About these data: all values are estimated by a machine-learned model of the named method and are neither calculated nor measured. Some random noise has been added.

Our surrogate DFT-r2SCAN estimate of the dopant segregation energy for an interface between Yb (fcc) and Si (110) containing an interstitial O atom (remark: an idealized interface) is about -2.28 eV.
With exchange and correlation described by surrogate DFT-HSE06, the E_b for neutral pair from neutral constituents (energy released on pairing) for a manganese–arsenic defect pair (Mn_i–As_O) in alpha-Al2O3 (R-3c) is 5.1 eV.
Applied to a nearest-neighbor V_{Zr}–Hf_{Zr} pair in zircon-type ZrSiO4, surrogate DFT-HSE06 gives the binding energy (positive if they attract) (between neutral defects) as -0.4 eV.
Going by surrogate DFT-r2SCAN, the interface segregation energy (referenced to the dopant inside the semiconductor, negative if the best interface site attracts it) for the Ta_i defect at an interface site in the Au (fcc)/Si (111) stack (remark: an idealized interface) should be -2.1 eV.
System: a nearest-neighbor Sb_Al–Ca_Al pair in aluminum arsenide (AlAs); functional: surrogate DFT-HSE06; binding energy of the complex (isolated defects minus complex) for neutral defects: 2.2 eV.
Checked the surrogate DFT-HSE06 complex binding energy (neutral pair from neutral constituents, > 0 is attractive) for the Li_{Zr}–Coᵢ complex in baddeleyite (ZrO₂) and got 6.1 eV.
Density functional theory with surrogate DFT-HSE06 puts the E_bind (neutral pair from neutral constituents, energy released on pairing) for the (Au_Ge + Li_i) complex in Ge at about 0.8 eV.
We consider the Mg_Si substitutional defect at the buried interface of NiGe-covered Si (110) (remark: an idealized interface), for which the surrogate DFT-r2SCAN segregation energy (negative when the best interface site is more stable than a site inside the semiconductor) is -2.7 eV.
Surrogate DFT-r2SCAN puts the bulk-to-interface segregation energy for one S atom in place of a host Si atom at an interface site in the NbCr2/Si (111) stack (remark: an idealized interface) at about -2.2 eV.
We report the surrogate r²SCAN+rVV10 relaxed work of separation for Pt (111) in contact with TiSi-terminated Ti5Si3 (0001) across an interface containing B at a dose of 4.2e14 cm^-2 (remark: this method has passed no lab check, and failed one on pairs that react) as 4.09 J/m².
Surrogate DFT-r2SCAN predicts the segregation energy (negative when the best interface site is more stable than a site inside the semiconductor) for Se on the Si sublattice at the interface of K (bcc) on Si (111) (remark: an idealized interface) to be -2.9 eV.
Surrogate DFT-HSE06 predicts the pair binding energy (energy released on pairing) for neutral pair from neutral constituents for V_In-S_O in cubic indium oxide to be about 3.6 eV.
